Machine-learning estimates, not calculations

film of cubic Mo3Ge(100) on cubic RuSi(100)
functional: ML-predicted r2SCAN+rVV10
remark: this method failed a lab check: work of separation
separation work: 4.75 J m⁻²

film of monoclinic BiS2(10-1) on orthorhombic Au2O3(100)
functional: ML-predicted r2SCAN+rVV10
separation work: 1.9 J m⁻²

film of tetragonal Mo5Si3(101) on tetragonal Hf3Si2(110)
functional: ML-predicted r2SCAN+rVV10
separation work: 4.84 J m⁻²

film of hexagonal NbAu2(11-20) on cubic Co2MnGa(110)
functional: ML-predicted r2SCAN+rVV10
separation work: 4.05 J m⁻²

film of cubic NbC(100) on tetragonal V8N(100)
functional: ML-predicted r2SCAN+rVV10
separation work: 4.32 J m⁻²

film of hexagonal Ti(10-10) on cubic C(111)
functional: ML-predicted r2SCAN+rVV10
remark: this method failed a lab check: work of separation
separation work: 5.86 J m⁻²

film of trigonal PtSe2(0001) on rhombohedral RbLaO2(0001)
functional: ML-predicted r2SCAN+rVV10
remark: this method failed a lab check: work of separation
separation work: 0.37 J m⁻²

film of rhombohedral GaGeTe(0001) on tetragonal CuInSe2(110)
functional: ML-predicted r2SCAN+rVV10
separation work: 0.21 J m⁻²